Estimates for ideal, clean interfaces

According to surrogate r2SCAN+rVV10, a niobium-tin (100)/iron (100) junction has a work of separation of 3.72 J/m2.

At the surrogate r2SCAN+rVV10 level, Pm-3m ZrRu(100) on R-3m MgAl2Se4(0001) (remark: this method failed a lab check: work of separation) shows a work of separation of 1.48 J/m2.

According to surrogate r2SCAN+rVV10, a zinc indium selenide (001)/barium molybdate (001) junction has a work of separation of 0.63 J/m2.

At the surrogate r2SCAN+rVV10 level, a Ta2Ni (110)/scandium aluminate (110) junction (remark: this method failed a lab check: work of separation) shows a work of separation of 3.1 J/m2.

At the surrogate r2SCAN+rVV10 level, a lanthanum (001) coating on S-terminated Ti2SC (0001) (remark: this method has passed no lab check, and failed one on pairs that react) shows a work of separation of 2.78 J/m2.

At the surrogate r2SCAN+rVV10 level, Pnma SrIn2O4(100) on P63mc GaN(0001)B shows a work of separation of 2.86 J/m2.

According to surrogate r2SCAN+rVV10, an iridium (111) coating on rhenium diboride (11−20) (remark: this method has passed no lab check, and failed one on pairs that react) has a work of separation of 5.28 J/m2.

According to surrogate r2SCAN+rVV10, P4/mbm Nb3B2(111) on P-62m Pt2Ge(10-10) has a work of separation of 4.35 J/m2.